Surrogate-model predictions

Compound	Symmetry	System	Method	Result
HfO2	Pca21	As on O's site next to Na on Hf's site	surrogate HSE06	binding energy (As_O^{+5} + Na_Hf^{-1} → (As_O-Na_Hf)^{+4}, positive means attraction) 4.67 eV
4H-SiC	No. 186	O–S defect pair (OSi–SC)	surrogate HSE06	binding energy (Fermi level at the conduction band minimum, positive means attraction) 4.02 eV
diamond cubic Si	No. 227	Pd–N defect pair (Pd_Si–N_i)	ML-predicted HSE06	binding energy (Fermi level at the valence band maximum, positive means attraction) 0.87 eV
alpha-Al2O3	R-3c	C on O's site next to Na on Al's site	ML-HSE06	binding energy (C_O^{-1} + Na_Al^{-2} → (C_O-Na_Al)^{-3}, positive means attraction) -1.23 eV
wurtzite GaN	P63mc	Cd on Ga's site next to Na on Ga's site	ML-HSE06	binding energy (Fermi level at the valence band maximum, positive means attraction) 0.58 eV